# A fitted model's guesses for possibly hypothetical materials (not simulated directly)

1. Al5Be4Ni3O16(111) slab [C2/m, monoclinic]: ML-r²SCAN VBM depth below vacuum 6.10 eV
2. Ge7MnO16(201) slab [P2/m, monoclinic]: ML-RPBE CO adsorption energy (RPBE) -0.71 eV